In place of calculations or measurements, all entries below give a machine-learned model's estimate of what the named method would yield. Some random noise has been added.

The entry for the La(111)/Ti-terminated TiB2(0001) (aluminium diboride type) stack with 0.75 ML of C between the layers (remark: this method has passed no lab check, and failed one on pairs that react) records the ML-r²SCAN+rVV10 relaxed film-substrate work of separation as 4.06 J/m^2.
Next is the Au(001)/Ru-terminated RuSi(111) (caesium chloride type) stack with O impurities at 6.8e14 cm⁻² between the layers (remark: not checked against measurements), where ML-DFT (r2SCAN) puts the relaxed separation work at 0.5 J/m^2.
The ML-DFT (r2SCAN) interfacial work of separation (both surfaces relaxed, impurity retained by the one that binds it more strongly) for the Ni(001)/N-terminated TaN(11-21) (ε-TaN structure) junction incorporating a sheet density of 1.2e15 Ti atoms per cm² (remark: not checked against measurements) is 4.6 J/m^2.
We report the ML-DFT (r2SCAN) film-substrate work of separation (including relaxation, with the impurity remaining on the surface where it is more stable) for the Ag(111)/HfO2(001) (baddeleyite structure) boundary decorated with 0.35 ML of B (remark: not checked against measurements) as 0.6 J/m^2.
The short answer is that the ML-DFT (r2SCAN) relaxed separation work for Co(0001) bonded to ScPO4(100) (zircon type) with S at 0.57 monolayer coverage in between (remark: not checked against measurements) is 0.1 J/m^2.
When Ag(111) bonded to LaGaO3(010) (orthorhombic perovskite type) with 8.8e14 C atoms per square centimetre in between (remark: not checked against measurements) is treated with ML-DFT (r2SCAN), the relaxed work of separation (cost per unit area of detaching the film, with the impurity on the more favourable face) is 0.19 J/m^2.
At the ML-r²SCAN+rVV10 level, the relaxed separation work (lower of the values for leaving the impurity on the film or on the substrate) for the K(110)/N-terminated Ta2N(0001) (ε-Fe2N type) interface after the addition of Mg at a dose of 1.7e14 cm^-2 (remark: this method has passed no lab check, and failed one on pairs that react) is about 0.8 J/m^2.
